These calculated values have been blurred a little, so none is exact.

Approximate PBE0 | a pair made of substitutional N on the O site and a vacant O site (N_O–Va_O) in alpha-alumina (R-3c, rhombohedral) | E_bind for N_O⁺² + Va_O⁺² ⇌ (N_O–Va_O)⁺⁴ (isolated defects minus complex) | about -0.04 eV
Property: E_bind for B_N⁻¹ + O_N⁺¹ ⇌ (B_N–O_N)⁰ (isolated defects minus complex); system: a pair made of B on the N site and substitutional O on the N site (B_N–O_N) in h-boron nitride; approximate PBE0 value: 1.77 eV.
Estimated E_bind for F_C⁰ + vanadium_Si⁻¹ ⇌ (F_C–vanadium_Si)⁻¹ (isolated defects minus complex) for a pair made of substitutional F on the C site and substitutional vanadium on the Si site in 4H-silicon carbide (P63mc, hexagonal) (approximate HSE06 hybrid DFT): 1.6 eV.
In approximate r2SCAN meta-GGA, the E_bind for Mg_Zn⁰ + Mg_Zn⁰ ⇌ (Mg_Zn–Mg_Zn)⁰ (isolated defects minus complex) associated with a pair made of substitutional Mg on the Zn site and substitutional Mg on the Zn site (Mg_Zn–Mg_Zn) in zinc oxide is -0.37 eV.
Evaluating the E_bind for W_Hf⁰ + Va_O⁺² ⇌ (W_Hf–Va_O)⁺² (isolated defects minus complex) for W on Hf's site next to a vacancy of O in HfZrO4 (Pc, an ordered alloy) with approximate r2SCAN meta-GGA gives about 0.94 eV.
The approximate r2SCAN meta-GGA E_bind for O_N⁺¹ + Va_N⁺³ ⇌ (O_N–Va_N)⁺⁴ (isolated defects minus complex) for a pair made of substitutional O on the N site and a vacant N site (O_N–Va_N) in gallium nitride is about -1.1 eV.
The approximate PBE0 functional places the E_bind for Al_Ge⁻¹ + Si_Ge⁰ ⇌ (Al_Ge–Si_Ge)⁻¹ (isolated defects minus complex) for a pair made of substitutional Al on the Ge site and substitutional Si on the Ge site (Al_Ge–Si_Ge) in rutile germanium dioxide (P42/mnm, tetragonal) at -0.18 eV.
As for a pair made of substitutional Ta on the Hf site and substitutional Zr on the Hf site (Ta_Hf–Zr_Hf) in baddeleyite-type hafnium oxide, the E_bind for Ta_Hf⁰ + Zr_Hf⁰ ⇌ (Ta_Hf–Zr_Hf)⁰ (isolated defects minus complex) with approximate PBE0 comes out at about 0.0 eV.
The approximate r2SCAN meta-GGA result for the E_bind for As_Ge⁺¹ + P_Ge⁺¹ ⇌ (As_Ge–P_Ge)⁺² (isolated defects minus complex) of a pair made of a substitutional As impurity and a substitutional P impurity (As_Ge–P_Ge) in germanium is -0.7 eV.
The approximate HSE06 hybrid DFT functional places the E_bind for P_Se⁻¹ + Re_W⁺¹ ⇌ (P_Se–Re_W)⁰ (isolated defects minus complex) for P on Se's site next to Re on W's site in 2H-WSe2 (P63/mmc) (remark: the donor level of Re_W is probably too deep) at about 1.00 eV.
What does approximate PBE0 give for the E_bind for Al_Ga⁰ + Va_Ga⁻¹ ⇌ (Al_Ga–Va_Ga)⁻¹ (isolated defects minus complex) of a pair made of substitutional Al on the Ga site and a vacant Ga site (Al_Ga–Va_Ga) in β-gallium oxide (C2/m, monoclinic) (remark: Al_Ga–v_Ga can rearrange into a lower defect; v_Ga can rearrange into a lower defect)? about -0.21 eV.
With exchange and correlation described by approximate r2SCAN meta-GGA, the E_bind for Hf_Si⁰ + Zr_Si⁻¹ ⇌ (Hf_Si–Zr_Si)⁻¹ (isolated defects minus complex) for Hf on Si's site next to Zr on Si's site in α-quartz SiO2 (P3221) is about 0.2 eV.
The E_bind for F_O⁻¹ + F_O⁺¹ ⇌ (F_O–F_O)⁰ (isolated defects minus complex) that approximate r2SCAN meta-GGA assigns to a pair made of substitutional F on the O site and substitutional F on the O site (F_O–F_O) in alpha-alumina is 1.1 eV.
For a pair made of substitutional Mg on the Hf site and a Li interstitial defect (Mg_Hf–Li_i) in monoclinic hafnium oxide (P21/c, monoclinic) (remark: the host may rearrange around Mg_Hf–Li_i(+1)), approximate PBE0 gives the E_bind for Mg_Hf⁰ + Li_i⁺¹ ⇌ (Mg_Hf–Li_i)⁺¹ (isolated defects minus complex) as 0.4 eV.
The E_bind for Sc_Al⁰ + Va_Al⁻³ ⇌ (Sc_Al–Va_Al)⁻³ (isolated defects minus complex) obtained with approximate r2SCAN meta-GGA for a pair made of substitutional Sc on the Al site and a vacant Al site (Sc_Al–Va_Al) in aluminum nitride (remark: Sc_Al–v_Al can rearrange into a lower defect; v_Al can rearrange into a lower defect) is 0.85 eV.
